{"formula": "triclinic GaSe2", "sg": "P1", "case": "interstitial H", "xc": "ML-HSE06", "remark": "further charges may be stable", "(0/1-) acceptor level above the valence band [eV]": 1.01}
{"formula": "monoclinic BeFMgO4P", "sg": "P2_1/c", "xc": "ML-r2SCAN", "high-frequency dielectric constant": 2.41}
{"formula": "cubic O7Ra2ReScTi2", "sg": "Fm-3m", "xc": "ML-r2SCAN", "formation energy per atom [eV/atom]": -2.86}
{"formula": "monoclinic CS3Sc4", "sg": "C2/c", "xc": "ML-r2SCAN, from the Fermi surface", "mean plasma energy ħω_p [eV]": 3.78}